Estimated by a model fitted to DFT

Mo(110) on BiOCl(001) (matlockite structure)
functional: estimated r2SCAN+rVV10
remark: this method failed a lab check: a work of adhesion's change between two substrates
work of separation: 0.77 J/m²

film of Ta₂Se₃(101̄) [P2₁/m] on Cu₂GeSe₃(010) [Cc]
functional: estimated r2SCAN+rVV10
remark: this method failed a lab check: work of separation
work of separation: 0.43 J/m²

film of Nb₃Sn(100) [Pm3̄n] on NdSe(100) [Fm3̄m]
functional: estimated r2SCAN+rVV10
work of separation: 1.82 J/m²

film of LaPb₃(110) [Pm3̄m] on CaO(100) [Fm3̄m]
functional: estimated r2SCAN+rVV10
remark: this method failed a lab check: work of separation
work of separation: 0.77 J/m²

film of ThN(100) [Fm3̄m] on PtSi(100) [Pnma]
functional: estimated r2SCAN+rVV10
work of separation: 3.03 J/m²

film of Sb₂Se₃(100) [Pnma] on CaSe(100) [Fm3̄m]
functional: estimated r2SCAN+rVV10
work of separation: 0.26 J/m²

film of TiO₂(101) [I4₁/amd] on TiNiSn(110) [F4̄3m]
functional: estimated r2SCAN+rVV10
work of separation: 1.67 J/m²

film of AgScO₂(011̄2) [R3̄m] on Y₂Si₂O₇(110) [C2/m]
functional: estimated r2SCAN+rVV10
work of separation: 1.29 J/m²